Machine-learning estimates, not calculations

[ML-predicted r2SCAN] SiC (space group P63mc), Lu migration by the vacancy mechanism, 4H, on C's site, paired with a vacancy of C, charge -2: migration barrier = 4.24 eV
[ML-predicted HSE06] antiferrodistortive SrTiO₃, substitutional Mo impurity at the Sr site neighboring antisite Sr on the Ti sublattice (remark: shallow levels aren't counted): transition level above valence band (+4/+2) = 0.75 eV
[ML-predicted HSE06] wurtzite BeO, substitutional Se impurity at the O site neighboring a substitutional Ti impurity at the Be site (remark: shallow levels aren't counted): transition level above valence band (+1/0) = 5.31 eV
[ML-predicted HSE06] m-HfO₂, substitutional Nb impurity at the Hf site neighboring an interstitial F atom (remark: shallow levels aren't counted): transition level below conduction band (-1/-2) = 1.01 eV
[ML-HSE06] β-Si₃N₄, substitutional B impurity at the Si site neighboring an interstitial Fe atom: binding energy (positive if they attract) (Fermi level at the valence band's top) = 2.08 eV
[surrogate HSE06] beta-Ga₂O₃, substitutional Mo impurity at the Ga site neighboring an O-site vacancy: binding energy (positive if they attract) (Mo_Ga(+2) + v_O(+2) → Mo_Ga–v_O(+4)) = -1.22 eV
[estimated r2SCAN] monoclinic ZrO₂ (space group #14), Se diffusing interstitially, q=+2: migration barrier = 2.58 eV
[ML-HSE06] wurtzite GaN, substitutional As impurity at the N site neighboring a substitutional F impurity at the N site: binding energy (positive if they attract) (Fermi level at the conduction band's bottom) = 0.84 eV
[ML-estimated HSE06] wurtzite ZnO (space group P63mc), C on O's site next to C on O's site (remark: shallow levels aren't counted): transition level above valence band (+3/+2) = 0.96 eV
[ML-HSE06] rutile SnO2 (space group P42/mnm), C on O's site next to interstitial Cu: binding energy (positive if they attract) (C_O(-1) + Cu_i(+1) + e⁻ → C_O–Cu_i(-1)) = 1.36 eV
[estimated HSE06] bixbyite In₂O₃, substitutional Ba impurity at the In site neighboring a substitutional Ga impurity at the In site: binding energy (positive if they attract) (Fermi level at the conduction band's bottom) = 0.31 eV
[estimated HSE06] GaSb (space group F-43m), Pt migration by the interstitial mechanism, zinc-blende, charge +2: migration barrier = 0.83 eV